Surrogate-model predictions

crystal  case  method  remark  result
Hf0.5Zr0.5O2 in hafnia's polar orthorhombic form, with Hf and Zr in alternate (001) planes  nearest-neighbour pair of a single Ga atom replacing Zr and one Ta atom in place of a host Hf atom  ML-estimated HSE06  shallow levels aren't counted  transition level below conduction band (-4/-5) 0.05 eV
sapphire (Al2O3)  complex of a single O interstitial and a single Cl atom replacing O at nearest-neighbour separation  ML-estimated HSE06  shallow levels aren't counted  +3/+2 transition level relative to the CBM (downward) 7.96 eV
polar orthorhombic HfO2  1NN complex of Ta on the Hf sublattice with the Br_O substitutional defect  surrogate HSE06  shallow levels aren't counted  charge transition level (-1/-2) below the conduction band minimum 1.01 eV
diamond cubic Si  I on Si's site next to interstitial O  ML-HSE06  shallow levels aren't counted  +3/+2 transition level relative to the CBM (downward) 0.75 eV
monoclinic ZrO2  Si_Zr-Cl_i pair  ML-HSE06  shallow levels aren't counted  +1/0 level below the conduction band minimum 2.86 eV
4H-SiC  Ga on C's site next to P on C's site  estimated HSE06  shallow levels aren't counted  transition level below conduction band (+1/0) 2.2 eV